Estimated by a model fitted to DFT

When Fm3̄m Rh (110)/P3̄m1 MgO₂H₂ (0001) is calculated with estimated r2SCAN+rVV10 (remark: this method failed a lab check: work of separation), the ideal work of separation is 0.62 J m⁻².

When I4̄2m NiSi₃P₄ (100)/Fm3̄m KF (100) is calculated with estimated r2SCAN+rVV10, the ideal work of separation is 0.22 J m⁻².